Surrogate-model predictions

Compound & Symmetry & System & Functional & Result \\
\hline
HfO2 & - & diffusing Ru interstitials with charge +2, monoclinic & ML-estimated r2SCAN & diffusion barrier 3.64 eV \\
GaAs & - & +3 state of P_i, zinc-blende & estimated r2SCAN & activation energy for migration 1.25 eV \\
monoclinic ZrO2 & P21/c & Hf on Zr's site next to interstitial Cl & ML-predicted HSE06 & charge-conserving binding energy for Hf_Zr(0) + Cl_i(-1) → Hf_Zr–Cl_i(-1) 0.12 eV \\
zinc-blende InP & F-43m & Ga_P-Sn_In complex & ML-HSE06 & binding energy for E_F pinned at the conduction band's bottom 1 eV \\